Estimated by a model fitted to DFT

estimated r2SCAN+rVV10 run on Ta2AlC(0001) [P6_3/mmc] covered by LuMg(100) [Pm-3m] finished: work of interfacial separation = 3.57 J/m^2
estimated r2SCAN+rVV10 run on ScAl3(111) [Pm-3m] covered by Pt2Te3(0001) [R-3m] finished: work of interfacial separation = 0.99 J/m^2
estimated r2SCAN+rVV10 run on Hf2Ge(101) [I4/mcm] covered by Fe(110) [Im-3m] finished: work of interfacial separation = 3.41 J/m^2
estimated r2SCAN+rVV10 run on Pm-3m PrCd(100) on Pmmn RuB2(110) finished: work of interfacial separation = 3.25 J/m^2
estimated r2SCAN+rVV10 run on K(111) [Im-3m] covered by AuSn(10-11) [P6_3/mmc] finished: work of interfacial separation = 1.22 J/m^2
estimated r2SCAN+rVV10 run on Pnma LaRhO3(100) on Fd-3m La2Hf2O7(110) finished: work of interfacial separation = 1.42 J/m^2
estimated r2SCAN+rVV10 run on Bi12SiO20(100) [I23] covered by TaNi2(112) [I4/mmm] (remark: this method failed a lab check: work of separation) finished: work of interfacial separation = 2.55 J/m^2
estimated r2SCAN+rVV10 run on GdGaO3(001) [Pnma] covered by TaTe4(110) [P4/mcc] (remark: this method failed a lab check: work of separation) finished: work of interfacial separation = 0.36 J/m^2
estimated r2SCAN+rVV10 run on I4/mcm V5Si3(100) on P4/nmm InBi(001) finished: work of interfacial separation = 2.34 J/m^2
estimated r2SCAN+rVV10 run on CaSnO3(010) [Pnma] covered by Pb(100) [Fm-3m] (remark: this method failed a lab check: work of separation) finished: work of interfacial separation = 0.89 J/m^2
estimated r2SCAN+rVV10 run on NbB2(10-11) [P6/mmm] covered by Co(10-11) [P6_3/mmc] finished: work of interfacial separation = 3.79 J/m^2
estimated r2SCAN+rVV10 run on CuAl2(110) [I4/mcm] covered by TaGe2(10-11) [P6_222] finished: work of interfacial separation = 2.49 J/m^2
estimated r2SCAN+rVV10 run on TaRuSb(110) [F-43m] covered by BaAl2O4(0001) [P6_322] finished: work of interfacial separation = 1.56 J/m^2
estimated r2SCAN+rVV10 run on CaSb2O6(11-20) [P-31m] covered by Ti(0001) [P6_3/mmc] (remark: this method failed a lab check: work of separation) finished: work of interfacial separation = 5.77 J/m^2
estimated r2SCAN+rVV10 run on Cs2P3(111) [Fmmm] covered by MgH2(110) [P4_2/mnm] finished: work of interfacial separation = 0.4 J/m^2
estimated r2SCAN+rVV10 run on CrB-type NbB(010)/Pb(001) interface (remark: this method has passed no lab check, and failed one on pairs that react) finished: work of separation (WoS) = 2.16 J/m^2